Approximate values from a learned model (not simulated directly).

formula; space group; theory; formation enthalpy [eV/atom]
cubic ordered Nb3Zn1.5Hg1.5InO12; F-43m; ML-r2SCAN meta-GGA; -2.15
orthorhombic CaLaIrZn; Pmm2; ML-r2SCAN meta-GGA; -0.50
tetragonal Sr2InBi4; I4/mmm; ML-r2SCAN+rVV10; -0.55
Ba2Ag3Zn4Sn; P4/mmm; ML-r2SCAN meta-GGA; -0.23
tetragonal Mg2AlSn; P4/mmm; ML-r2SCAN meta-GGA; -0.01
trigonal Na10U2MnFeSe12; P3; ML-r2SCAN+rVV10; -1.31
triclinic Tl2W2O7; P-1; ML-r2SCAN+U; -1.89
triclinic C21H24O8Ta2; P1; ML-r2SCAN+rVV10; -0.42
rhombohedral LaScMg2Ag4; R-3m; ML-r2SCAN meta-GGA; -0.23
orthorhombic Li2NiFeO4; C2221; ML-r2SCAN+U; -1.71
monoclinic ZnSn5Ge5Te8Au; Cm; ML-r2SCAN+rVV10; -0.11
rhombohedral ordered Cs1.5Li0.5S; R-3c; ML-r2SCAN+rVV10; -1.30
triclinic N14H9O10S2Nd; P-1; ML-r2SCAN+rVV10; -0.61
triclinic Cs4Co3F10; P-1; ML-r2SCAN+U; -2.69
tetragonal ZrTiO; P4/nmm; ML-r2SCAN meta-GGA; -1.94
Ta2IrO6; Pbca; ML-r2SCAN+rVV10; -2.49